Machine-learning estimates, not calculations

When an extra H atom between lattice sites and Sc at a site normally held by Ga on neighbouring sites in InGaZnO4 [P2/m] (an ordered alloy) is calculated with ML-estimated HSE06, the binding energy with pair and constituents neutral is 0.16 eV.

We ran ML-HSE06 on Li substituting for Ga next to substitutional Se on the N sublattice in hexagonal GaN and found that its binding energy of the complex formed via Li_Ga(-2) + Se_N(+1) → Li_Ga–Se_N(-1) is 1.75 eV.

When the nearest-neighbour configuration of Mg substituting for Al and substitutional K on the Al site in wurtzite AlN [P63mc] is calculated with ML-HSE06, the energy gain upon K_Al(+1) + Mg_Al(0) → K_Al–Mg_Al(+1) is 0.92 eV.

When Fe at a Sn site paired with a missing O atom in α-SnO is calculated with ML-estimated HSE06, the binding energy when E_F lies at the conduction band's bottom is 0.16 eV.